Predictions of a model fitted to DFT for possibly hypothetical materials:

copper gallium sulfide in #115 was studied in ML-r²SCAN+rVV10, where its effective hole mass equals 0.8 m_0.
K$_{3}$TiSb$_{7}$S$_{3}$O$_{11}$ in #173 was studied in ML-r²SCAN, where its effective hole mass equals 4 m_0.